Surrogate-model predictions

According to ML-predicted HSE, migration of the vanadium interstitial in indium monophosphide (InP) (space group F-43m, No. 216) (zinc-blende, charge state 0) has a migration barrier of 1.07 eV. At the ML-HSE06 level, a complex of an extra Be atom between lattice sites and N at a site normally held by O at nearest-neighbour separation in rock-salt MgO shows a complex binding energy for total charge +2 of 0.41 eV. At the ML-predicted HSE06 level, the +1 state of the Co interstitial in SiC (space group P63mc) (4H) shows a diffusion barrier of 2.23 eV. At the estimated HSE06 level, a Ta_Hf substitution paired with an extra, interstitial lithium atom in monoclinic HfO2 (space group P21/c) shows an energy gain upon Ta_Hf(+1) + Li_i(+1) → Ta_Hf–Li_i(+2) of -0.13 eV. According to estimated HSE06, an extra, interstitial hydrogen atom paired with a lithium interstitial in alpha-Al2O3 has a pair binding energy (H_i(-1) + Li_i(-1) → H_i–Li_i(-2)) of 0.26 eV. At the estimated HSE06 level, a single Hf atom replacing Ga paired with B occupying one Ga site at nearest-neighbour distance in alpha-GaN shows a binding energy (positive if they attract) (B_Ga(0) + Hf_Ga(+1) → B_Ga–Hf_Ga(+1)) of 0.16 eV. At the ML-estimated HSE06 level, S occupying one O site as a nearest neighbour of Nb at a site normally held by Ge in quartz-type GeO2 shows an association energy for Nb_Ge(0) + S_O(0) + e⁻ → Nb_Ge–S_O(-1) of 0.42 eV. At the ML-predicted HSE06 level, an O interstitial paired with a Si atom at an interstitial site in zinc-blende SiGe (space group F-43m) (an ordered alloy) (remark: shallow levels aren't counted) shows a thermodynamic charge transition level (+2/0) from the valence band of 0.54 eV.